Approximate values from a learned model for possibly hypothetical materials (not first-principles results):

ML-DD-RSH-CAM run on triclinic gold scandium oxide (Au₃ScO₆) [P1̄, triclinic], Ba incorporated on the O sublattice (remark: further charges may be stable) finished: trap level E_t − E_v (0/+) = 1.96 eV